RbSi3BP4 (space group P21/m) | ML-r2SCAN meta-GGA | elastic shear modulus 20.5 GPa
P4₂/mnm TiO₂(100)/R3̄c InBO₃(101̄4) junction | ML-r2SCAN+rVV10 (remark: this method failed a lab check) | ideal work of separation (W_sep) 0.96 J/m²
rhombohedral Zr₂NTe (space group R3m) | ML-r2SCAN meta-GGA | predicted VBM–CBM gap 0.00 eV
KTa0.25Sb0.75O3/AgNbO3 on SrGeO3(001) | an ML model of a dielectric-dependent hybrid + SOC (remark: this method failed a lab check) | hole barrier from KTa₀.₂₅Sb₀.₇₅O₃ into AgNbO₃ -1.65 eV
rhombohedral Y₃AgSnSe₇ (space group R3) | ML-r2SCAN+rVV10, without spin-orbit coupling, averaged at 300 K, over all directions | average effective mass of holes 1.08 m0
trigonal KBaPbBiAsF₅ (space group P3m1) | ML-rev-vdW-DF2 | predicted VBM–CBM gap 0.56 eV
monoclinic RbFeZrS₃ (space group P2₁/c) | ML-r2SCAN meta-GGA | average linear thermal expansion coefficient at 300 K 17.1 ppm/°C
monoclinic GdLi₂ScS₄ (space group P2/m) | ML-r2SCAN meta-GGA | mh 0.86 m0
monoclinic LaCu₉Si₉Hg₉ (space group Cm), (001) face | ML-r2SCAN meta-GGA | electron work function 4.33 eV
Mg6LiSn2 (space group R-3m), (11-26) surface | ML-r2SCAN meta-GGA | electron work function 3.64 eV
tetragonal ThB₄ (space group P4/mbm) | ML-r2SCAN meta-GGA | elastic shear modulus 173 GPa
Fddd Sc₂Se₃(001)/Pm3̄n Nb₃Ge(100) junction | ML-r2SCAN+rVV10 (remark: this method failed a lab check) | ideal work of separation (W_sep) 1.91 J/m²
hexagonal ZrTi₆Sn₆ (space group P6/mmm) | ML-r2SCAN meta-GGA | enthalpy of formation -0.42 eV per atom
Gd3Si5 on InAlAs2(110) | ML-r2SCAN meta-GGA | interface energy E_int -0.03 J/m²
glassy aluminum-germanium-selenium (5 at.% Al, 45 at.% Ge and 50 at.% Se) | an ML model of a learned potential | ρ_mass 4.57 g/cm^3
tetragonal ordered Ga₀.₅Al₀.₅P (space group P4̄m2), antisite P on the Ga sublattice (P_Ga) | ML-DD-RSH-CAM (remark: further charges may be stable) | (+/0) defect level above the top of the valence band 1.49 eV
tetragonal ScHfZn₂ (space group P4/mmm) | ML-r2SCAN meta-GGA | elastic shear modulus 52 GPa
bcc Ta, Ir at infinite dilution | ML-r2SCAN meta-GGA | dissolution energy from the elemental solute -1.91 eV
monoclinic Cu₃HgZn₂GaSiTe₈ (space group P2) | ML-r2SCAN meta-GGA | mean κ_lat at 300 K with no phonon–isotope scattering (r2SCAN phonon BTE) 2.73 W/m·K
junction between PbHf₀.₂₅Ti₀.₇₅O₃ and CaSnO₃ grown on PrScO₃(001) | an ML model of a dielectric-dependent hybrid + SOC (remark: this method failed a lab check) | hole barrier from PbHf₀.₂₅Ti₀.₇₅O₃ into CaSnO₃ 1.73 eV
Fe(110) on Si3N4(10−10) (α-silicon nitride structure) | ML-r2SCAN+rVV10 (remark: this method failed a lab check) | separation work 2.99 J/m²
hexagonal LiSiB (space group P6̄m2) | ML-r2SCAN meta-GGA | average linear thermal expansion coefficient at 300 K 14.0 ppm/°C
Ru2PdZn9 (space group P4/mmm) | ML-r2SCAN meta-GGA | bulk modulus B 145 GPa
film of Fm3̄m Al(100) on P6₃mc ZnO(101̄0), lattice match 2 | ML-r2SCAN+rVV10 with HSE06 band edges (remark: this method failed a lab check) | Schottky barrier to the conduction band -0.18 eV
FeAl2O4 (space group Fd-3m), (100) surface | ML-r2SCAN meta-GGA | DFT-r2SCAN H₂O adsorption energy -1.43 eV
junction between In₀.₈₁₂₅Ga₀.₁₈₇₅As and AlSb grown on InP(001) | ML-HSE06 + SOC (remark: this method failed a lab check) | electron barrier from In₀.₈₁₂₅Ga₀.₁₈₇₅As into AlSb 1.00 eV
CuAsSe2 (space group Pna21) | ML-r2SCAN meta-GGA | enthalpy of formation -0.12 eV per atom
glassy Zn-Al-Mg-O (cation ratio Zn:Al:Mg = 61:29:10) | ML-r2SCAN meta-GGA (remark: a learned potential made the glass) | dielectric constant κ (static) 10.6
platinum containing dissolved potassium at 850 kelvin | ML-r2SCAN meta-GGA | intergranular segregation free energy -1.24 eV
rhombohedral Cs₂Pr₂Zn₆Ga₃Ag₃S₁₆ (space group R3̄m) | ML-r2SCAN+rVV10 (remark: 4f levels left out) | predicted VBM–CBM gap 1.63 eV
amorphous Si53Ti40Zr7 oxide | ML-r2SCAN meta-GGA (remark: a learned potential made the glass) | dielectric constant κ (static) 8.9
monoclinic Nd₄Rh₄Ge₃ (space group C2/c), (100) face | ML-r2SCAN meta-GGA | surface energy γ 1.20 J/m²